Machine-learning estimates for known or invented materials (not first-principles results):

SiGe2Te2PSe5 [P-1] by ML-r2SCAN+rVV10 -> CBM effective mass 0.7 mₑ
Li3TeI [P21/m] by ML-r2SCAN+rVV10 -> CBM effective mass 0.5 mₑ
BaAgAlF6 [P312] by ML-r²SCAN -> CBM effective mass 0.6 mₑ
Ge7H8O6 [P42/mcm] by ML-r2SCAN+rVV10 -> CBM effective mass 1.0 mₑ
Li2CaAs2O7 [C2/c] by ML-r²SCAN -> CBM effective mass 0.6 mₑ
HfBe4PbO7 [P2/c] by ML-r2SCAN+U -> CBM effective mass 0.9 mₑ
SrPb(OH)2F2 [Cm] by ML-r²SCAN -> CBM effective mass 0.9 mₑ
Zn3MnTe4 [P-43m] by ML-r2SCAN+rVV10 -> CBM effective mass 0.9 mₑ
AgFe8In7F47 [R-3m] by ML-r2SCAN+U+rVV10 -> CBM effective mass 7 mₑ
C16H14N2O2S [P-1] by ML-r2SCAN+rVV10 -> CBM effective mass 7 mₑ
Se16H14BN6Tl [P21] by ML-r2SCAN+rVV10 -> CBM effective mass 1.1 mₑ
HfI2Br2 [P2/c] by ML-r2SCAN+rVV10 -> CBM effective mass 2.5 mₑ
Ba2ZnSnSe5 [Cmc21] by ML-r2SCAN+rVV10 -> CBM effective mass 0.24 mₑ
Ga5La3H2Se10 [Imm2] by ML-r²SCAN -> CBM effective mass 0.7 mₑ
LuMgCuSe3 [Cmcm] by ML-r²SCAN -> CBM effective mass 0.6 mₑ
TiNiPd3SO8 [P3] by ML-r2SCAN+U -> CBM effective mass 1.8 mₑ